Machine-learned estimates follow: all values approximate what the named method would give, and none is a calculation or measurement. Some random noise has been added.

As for a single Co interstitial placed at the Cd (hcp)-on-Si(110) interface (remark: an idealized interface), the interface segregation energy (lowest-energy interface site minus semiconductor bulk site) with estimated r2SCAN comes out at -0.70 eV.
Property: pair binding energy (energy of the isolated neutral defects minus that of the neutral pair); system: the Pd_i defect immediately neighbouring the Ni-on-Ge substitution in SiGe, ordered as zinc blende (the real alloy is random); estimated HSE06 value: 1.7 eV.
Based on estimated r2SCAN, the relaxed work of adhesion for W(110) on rock salt-type HfN(110) with 9.2e14 atoms/cm² of Cl trapped beneath the film (remark: not checked against measurements) is estimated at 1.06 J/m².
In the case of an overlayer of Mo(110) on MnP-type PtSi(111) with Cl impurities at 6.8e14 cm⁻² at the buried interface (remark: not checked against measurements), the relaxed work of separation (cost per unit area of detaching the film, with the impurity on the more favourable face) from estimated r2SCAN is 0.1 J/m².
In estimated HSE06, the total cluster binding energy associated with the vacancy-centred Bi2MgV cluster in germanium (remark: all defects neutral) is 4.7 eV.
The estimated HSE06 data give the binding energy (drop in energy from two distant neutral defects to one neutral pair) for a single Si atom replacing O immediately neighbouring S on the O sublattice in wurtzite BeO as 0.6 eV.
Within estimated r2SCAN, the relaxed work of adhesion for the interface between Rh(111) and Ti-ended Ti3SiC2(0001) (312 MAX structure) containing 1.8 atoms/nm² of N (remark: not checked against measurements) comes to 4.7 J/m².
The estimated r2SCAN data give the relaxed interfacial work of separation for the Ag(111)-on-Pd2Si(10-11) (Fe2P structure) interface carrying an amount of Mn equivalent to 1/2 ML (remark: not checked against measurements) as 1.9 J/m2.
If you need the interface segregation energy (referenced to the dopant inside the semiconductor, negative if the best interface site attracts it) for amorphous Ti0.8B0.2O1.63N0.18 on SiGe(001) with interstitial Fe at the interface (remark: an idealized interface; a learned potential made the glass), estimated r2SCAN gives -0.1 eV.
For the work of separation of Bi(0001) on B-type pentoxide-type Nb2O5(111) with a sheet density of 2.0e14 H atoms per cm² trapped beneath the film (remark: this method failed a lab check: a work of adhesion's change between two substrates), estimated r2SCAN+rVV10 yields 0.3 J/m².
Question: For the CoAl(110)/TiSi2(111) (C54 structure) boundary decorated with 1/3 ML of F (remark: this method has passed no lab check, and failed one on pairs that react), what is the separation energy per unit area (after relaxation, impurity kept on the side that minimizes the energy) in estimated r2SCAN+rVV10? Answer: 1.9 J/m2.
The estimated r2SCAN result for the segregation energy (minimum dopant energy over interface sites minus its energy within the semiconductor) of substitutional S on the Si site located at the SiGe(110)/ZrGe2 boundary (remark: an idealized interface) is -2.0 eV.
The estimated HSE06 value of the neutral-pair binding energy for one Na atom in place of a host Ca atom immediately neighbouring a single Ru interstitial in CaF2 (Fm-3m) is 7.8 eV.
As for Fe occupying one Si site in the first coordination shell of one Zn atom in place of a host Si atom in SiGe, ordered as zinc blende (the real alloy is random), the pair binding energy (energy of the isolated neutral defects minus that of the neutral pair) with estimated HSE06 comes out at 0.27 eV.
For the nearest-neighbour pair of Ba substituting for W and interstitial Pd in WSe2 (P63/mmc), the binding energy (cost of moving the two defects far apart, all species neutral) expected from estimated HSE06 is 2.04 eV.
Estimated r2SCAN+rVV10 predicts the relaxed interfacial work of separation for Pb(001) on Sn-ended 211 MAX-type Zr2SnC(0001) with C at an areal density of 7.3 nm^-2 between them (remark: this method has passed no lab check, and failed one on pairs that react) to be about 1.0 J/m².
Entry for substitutional Ba on the Sn site in the first coordination shell of a single Sn vacancy in rutile SnO2: estimated HSE06 pair binding strength (energy by which the neutral pair lies below its separate neutral constituents) = 2.20 eV.
